Estimates for ideal, clean interfaces

{"compound": "tetragonal Cu2CdSiTe4 (001)/tetragonal SrHBr (001) junction", "method": "estimated r2SCAN+rVV10", "work of separation [J/m2]": 0.31}
{"compound": "WC-type ZrTe (10-10)/fcc Cu (100) junction", "method": "estimated r2SCAN+rVV10", "work of separation [J/m2]": 1.25}
{"compound": "orthorhombic Cr3C2 (101)/hexagonal PtSb (10-10) junction", "method": "estimated r2SCAN+rVV10", "work of separation [J/m2]": 2.01}
{"compound": "MgCu2-type YNi2 (111)/hexagonal BaAgSb (0001) junction", "method": "estimated r2SCAN+rVV10", "remark": "this method failed a lab check: work of separation", "work of separation [J/m2]": 1.62}
{"compound": "Zn(0001) on MgB2(10−11) (aluminium diboride structure)", "method": "estimated r2SCAN+rVV10", "remark": "this method has passed no lab check, and failed one on pairs that react", "work of separation [J/m2]": 1.66}
{"compound": "Sn(100) on MgWO4(010) (wolframite structure)", "method": "estimated r2SCAN+rVV10", "remark": "this method failed a lab check: a work of adhesion's change between two substrates", "work of separation [J/m2]": 0.37}
{"compound": "P63/mmc MoS2(0001) on P21/m ZrSe3(001)", "method": "estimated r2SCAN+rVV10", "work of separation [J/m2]": 0.32}
{"compound": "rutile-type RuO2 (100)/hexagonal Ti2AlC (0001) junction", "method": "estimated r2SCAN+rVV10", "work of separation [J/m2]": 5.63}
{"compound": "trigonal ZrTe2 (0001)/cubic Pd3Sn (110) junction", "method": "estimated r2SCAN+rVV10", "work of separation [J/m2]": 1.44}
{"compound": "Fdd2 Ba3P4(100) on I4/mmm Ba3In2O6(001)", "method": "estimated r2SCAN+rVV10", "work of separation [J/m2]": 0.68}
{"compound": "cubic Pd3Sn (100)/cubic SrTl (100) junction", "method": "estimated r2SCAN+rVV10", "work of separation [J/m2]": 3.02}
{"compound": "cubic CsAu (110)/tetragonal Pr2O2Te (103) junction", "method": "estimated r2SCAN+rVV10", "work of separation [J/m2]": 0.53}
{"compound": "B2 YbIn (100)/orthorhombic SiSe2 (010) junction", "method": "estimated r2SCAN+rVV10", "remark": "this method failed a lab check: work of separation", "work of separation [J/m2]": 1.49}
{"compound": "F-43m TaRuSb(100) on Pa-3 MgSe2(110)", "method": "estimated r2SCAN+rVV10", "work of separation [J/m2]": 2.15}
{"compound": "cubic TaC (100)/hexagonal Ta2GaC (0001) junction", "method": "estimated r2SCAN+rVV10", "work of separation [J/m2]": 4.01}
{"compound": "hexagonal MoSe2 (0001)/cubic perovskite KMgH3 (100) junction", "method": "estimated r2SCAN+rVV10", "work of separation [J/m2]": 0.21}
{"compound": "orthorhombic perovskite GdGaO3 (100)/tetragonal CuGaS2 (110) junction", "method": "estimated r2SCAN+rVV10", "work of separation [J/m2]": 1.27}
{"compound": "Ce (111)/CaZrO3 (001)", "method": "estimated r2SCAN+rVV10", "remark": "this method failed a lab check: a work of adhesion's change between two substrates", "work of separation [J/m2]": 1.64}
{"compound": "Im-3m W(110) on Fm-3m Na2Te(110)", "method": "estimated r2SCAN+rVV10", "remark": "this method failed a lab check: work of separation", "work of separation [J/m2]": 1.08}
{"compound": "cubic ScPt3 (111)/orthorhombic Ca3VN3 (010) junction", "method": "estimated r2SCAN+rVV10", "remark": "this method failed a lab check: work of separation", "work of separation [J/m2]": 1.86}
{"compound": "cubic YB12 (110)/orthorhombic CaTiO3 (100) junction", "method": "estimated r2SCAN+rVV10", "remark": "this method failed a lab check: work of separation", "work of separation [J/m2]": 2}
{"compound": "P4/mmm FePt(001) on Fddd TiSi2(010)", "method": "estimated r2SCAN+rVV10", "work of separation [J/m2]": 4.38}
{"compound": "rhombohedral PdCoO2 (0001)/B2 NdHg (100) junction", "method": "estimated r2SCAN+rVV10", "work of separation [J/m2]": 5.14}
{"compound": "CuAu-type NbIr (101)/body-centered cubic Ta (110) junction", "method": "estimated r2SCAN+rVV10", "work of separation [J/m2]": 4.92}